Estimates from a network trained on simulations for materials that may not exist

ML-r2SCAN run on Ca₃Mn₂O₁₂SiV₂ [P3̄m1], (0001) surface finished: surface energy = 0.91 J m-2